Machine-learning estimates, not calculations

ML-r2SCAN+rVV10 gives C2/c YNbO4(010) on P3121 Te(10-10) an interfacial work of separation of 0.23 J/m^2.
ML-r2SCAN+rVV10 predicts that a film of cubic BP(110) on tetragonal CdZnTe2(100) [zincblende (110)] has an interfacial work of separation of 0.84 J/m^2.
ML-r2SCAN+rVV10 predicts that a film of tetragonal MnIr(101) on α-B6O(0001) (remark: this method failed a lab check: work of separation) has an interfacial work of separation of 3.78 J/m^2.
ML-r2SCAN+rVV10 predicts that the interface between Ta(110) and B-terminated TaB2(0001) (aluminium diboride type) (remark: this method has passed no lab check, and failed one on pairs that react) has an interfacial work of separation of 6.3 J/m^2.
ML-r2SCAN+rVV10 predicts that Pmmn CuTe(001) on Fm-3m YSb(100) has an interfacial work of separation of 0.38 J/m^2.
ML-r2SCAN+rVV10 predicts that Im-3m Ta(110) on Fm-3m GeTe(111) (remark: this method failed a lab check: work of separation) has an interfacial work of separation of 2.96 J/m^2.
ML-r2SCAN+rVV10 gives Cu(001) on YB2(10−11) (aluminium diboride structure) (remark: this method has passed no lab check, and failed one on pairs that react) an interfacial work of separation of 2.89 J/m^2.
ML-r2SCAN+rVV10 predicts that a film of tetragonal NbAs(001) on rhombohedral BaNiF6(10-10) (remark: this method failed a lab check: work of separation) has an interfacial work of separation of 3.22 J/m^2.
ML-r2SCAN+rVV10 gives a film of cubic Ti2C(100) on α-Al(100) an interfacial work of separation of 2.85 J/m^2.
ML-r2SCAN+rVV10 predicts that a film of CsCl-type TmTl(110) on tetragonal Ti5Te4(110) has an interfacial work of separation of 1.22 J/m^2.